According to ML-r2SCAN, the (11-20) face of TlTi3Se6 [P-31m, #162] has a WF of 4.97 eV.
At the ML-r²SCAN+rVV10 level, monolayer SnS2 on Zn(0001) shows a rigid work of separation of 0.52 J m⁻².
According to ML-r2SCAN, the (10-12) face of SmOs2 [P6_3/mmc, #194] has a WF of 3.42 eV.
At the ML-r2SCAN level, the (100) face of Cs2CdGeS4 [I-4, #82] shows a VBM depth below vacuum of 5.74 eV.
According to ML-HSE06, Ga4GeSb2Se [I-42m] has a predicted electronic band gap of 0.72 eV.
According to ML-r²SCAN with HSE06 band edges, an Y2In/Ge(110) Schottky contact (remark: this method failed a lab check) has an electron injection barrier of 0.53 eV.
At the ML-HSE06 + SOC level, In0.5Al0.5As0.875P0.125/Al0.625Ga0.375As0.25Sb0.75 grown on GaAs0.375Sb0.625(001) (remark: this method failed a lab check) shows a CBO (second layer − the first layer) of 0.53 eV.
According to ML-r2SCAN, Sr2In [P-62m, #189] has a heat of formation of -0.39 eV/atom.
At the ML-r²SCAN+rVV10 level, amorphous Ge46As13S26Se15 (remark: a learned potential made the glass) shows a density (d) of 4.24 g/cc.
At the ML-r2SCAN level, the (101) face of K2NaScO3 [Cmme, #67] shows a surface energy of 0.60 J m⁻².
At the ML-r²SCAN and r²SCAN+rVV10 level, RbTaSe2 [P6_3/mmc, #194] shows a high-frequency relative permittivity of 10.6.
According to ML-r²SCAN+rVV10 with HSE06 band edges, C2/m TiO(001) on Fm-3m PbF2(111) (remark: this method failed a lab check) has an electron injection barrier of 1.29 eV.
According to ML-HSE06 + SOC, ZnCdS (Zn content 37.5%)/Zn0.8125Cd0.1875S0.875Se0.125 grown on Si0.5Ge0.5(001) (remark: this method failed a lab check) has a VBO (first layer − the second layer) of -0.13 eV.
At the ML-r2SCAN level, a-SiO2/(In,Te)O_x/a-HfO2 (In:Te = 75:25 in the interlayer) (remark: a learned potential made the glass; this method failed a lab check; the HfO2 is largely crystalline) shows a gate threshold voltage shift of -0.254 V.
According to ML-r2SCAN, the (211) face of Nb5Ge [P-1, #2] has a WF of 4.15 eV.
According to ML-r²SCAN on a learned potential's paths, vacancy-mediated Nd self-diffusion in pyrochlore Nd2Zr2O7 (ion charge: 3, path: the easiest) has a barrier height for migration of 2.65 eV.
At the ML-G0W0 with spin-orbit coupling level, La3ThP2O11 [P2_1/m, #11] shows a predicted electronic band gap of 5.78 eV.
According to ML-r2SCAN, Pt5Ga3 on F-terminated diamond(001) has an interface energy per unit area of -2.95 J m⁻².
According to ML-HSE06 + SOC, Al0.0625Ga0.9375As0.5625Sb0.4375/In0.4375Al0.125Ga0.4375As grown on InP(001) (remark: this method failed a lab check) has a CBO (second layer − the first layer) of -0.31 eV.
According to ML-r²SCAN with HSE06 band edges, a CaPb3/InGaAs2(001) Schottky contact (remark: this method failed a lab check) has an electron injection barrier of -0.33 eV.
According to ML-HSE06, the (100) face of CaAgCoF6 [Cc, #9] (from the bulk band edges) has a VBM depth below vacuum of 7.85 eV.
At the ML-r2SCAN level, Hf3Sc13AlCoCuAg9 [C2/m] shows an intraband plasma frequency of 2.32 eV.
At the ML-r²SCAN+rVV10 with HSE06 band edges level, graphite/WSSe monolayer (Se side down) (remark: this method failed a lab check) shows an electron injection barrier of 1.21 eV.
According to ML-DD-RSH-CAM, the Na vacancy in NaPbSeCl [Pmma, #51] (remark: further charges may be stable) has an E(1-/0) - E_VBM of 0.08 eV.